Estimates only: a machine-learned model predicted what each named method would give, and no value below is a calculation or measurement. Some random noise has been added.

Turning to substitutional vanadium on the Ca site paired with the Br-on-F substitution at nearest-neighbour distance in fluorite CaF2, the ML-estimated HSE06 defect binding energy (pair and separate parts all uncharged, positive means bound) amounts to about 0.8 eV.
Question: For the first-neighbour pair formed by the Br-on-Se substitution and the W interstitial in WSe2 (P63/mmc) (remark: all defects neutral), what is the pair binding energy in ML-estimated HSE06? Answer: about -0.4 eV.
Using ML-estimated HSE06, we find that the pairwise binding energy for one Nb atom adsorbed on the sheet directly beside P on the S sublattice in monolayer MoS2 (remark: all defects neutral) is 1.45 eV.
With ML-estimated HSE06, the neutral complex binding energy for a complex of the Y-on-Be substitution and the Cr_Be substitutional defect at nearest-neighbour separation in wurtzite BeO is about 0.9 eV.
What does ML-estimated HSE06 give for the defect-pair binding energy of interstitial Zn trapped at a vacancy on the Si sublattice in ZrSiO4 (I41/amd) (remark: all defects neutral)? about 9.62 eV.
We consider the As_O substitutional defect adjacent to Sb on the Sn sublattice in SnO2 (P42/mnm), for which the ML-estimated HSE06 neutral complex binding energy is 1.20 eV.
For the nearest-neighbour pair of a single O vacancy and the Pt-on-Zr substitution in monoclinic ZrO2, we find the ML-estimated HSE06 pair dissociation energy (energy needed to split the neutral pair into isolated neutral defects) to be 4.7 eV.
The predicted pairwise binding energy for the N_O substitutional defect adjacent to vanadium at an interstitial site in rutile TiO2 (remark: all defects neutral), using ML-estimated HSE06, is 2.9 eV.
We report the ML-estimated HSE06 complex binding energy (sum of the two neutral formation energies minus that of the neutral pair) for one Cr atom in an interstitial position as a nearest neighbour of W at an interstitial site in AlAs as 1.29 eV.
Property: binding energy; system: one Mo atom in an interstitial position next to a single Pt interstitial in TiO2 (I41/amd) (remark: all defects neutral); ML-estimated HSE06 value: 0.2 eV.
At the ML-estimated HSE06 level, the binding energy (drop in energy from two distant neutral defects to one neutral pair) for O at a site normally held by As as a nearest neighbour of the Hf interstitial in zinc-blende BAs is about 3.4 eV.
The neutral complex binding energy for Cu at a site normally held by Mo as a nearest neighbour of a vacancy on the Mo sublattice in monolayer MoS2, according to ML-estimated HSE06, is about 0.3 eV.
As for the Mo_Zr substitutional defect and one Ru atom in place of a host Zr atom on neighbouring sites in ZrO2, the defect-pair binding energy (all species neutral, positive for attraction) with ML-estimated HSE06 comes out at 1.23 eV.
